Neither calculated nor measured, every value below is a machine-learned model's estimate of what the named method would find. Some random noise has been added.

Result for β-YF3-type YF3(001) covered first with C at a coverage of 0.58 ML and then with Ti(0001) (remark: this method failed a lab check: a work of adhesion's change between two substrates), estimated r2SCAN+rVV10 level, relaxed work of adhesion: about 1.7 J/m2.
With exchange and correlation described by estimated HSE06, the binding energy (separated minus paired, all defects neutral) for Ge containing the N_i defect and a substitutional Br atom as nearest neighbours is 1.8 eV.
In estimated r2SCAN, the relaxed separation work associated with Ag(111) bonded to IrO2(110) (rutile structure) with an amount of Mg equivalent to 1/3 ML in between (remark: not checked against measurements) is 0.95 J/m2.
Result for an interstitial Pd atom at the interface of SiGe(001) with an overlayer of HfSi (remark: an idealized interface), estimated r2SCAN level, solute segregation energy (energy with the dopant at its preferred interface site less that with it in the semiconductor): about -2.0 eV.
In this work, the relaxed separation work for Au(111) on C49-type TiSi2(010) with P at a coverage of 0.89 ML trapped beneath the film (remark: not checked against measurements) at the estimated r2SCAN level is about 0.31 J/m².
What does estimated HSE06 give for the defect binding energy (pair and separate parts all uncharged, positive means bound) of a pair of adjacent defects in silicon comprising interstitial C and W substituting for Si? 2.8 eV.
What does estimated r2SCAN give for the work of adhesion (energy per area to part the interface into relaxed surfaces, leaving the impurity where the energy is lower) of an overlayer of CoAl(110) on rhombohedral MoB2-type MoB2(10-14) with 10.0 atoms/nm² of Cl at the buried interface (remark: not checked against measurements)? 0.7 J/m².
Going by estimated r2SCAN+rVV10, the relaxed interfacial work of separation for the Ir(001)-on-rock salt-type NaF(001) interface carrying 9.6 atoms of P per square nanometre (remark: this method failed a lab check: a work of adhesion's change between two substrates) should be 0.5 J/m².
